Machine-learning estimates, not calculations

With surrogate r²SCAN+rVV10, we obtain for CoAl(110) in contact with NbB(111) (CrB structure) (remark: this method has passed no lab check, and failed one on pairs that react) a work of separation of 4.1 J/m².

With surrogate r²SCAN+rVV10, we obtain for cubic VN(100)/orthorhombic CaAg(111) a work of separation of 1.4 J/m².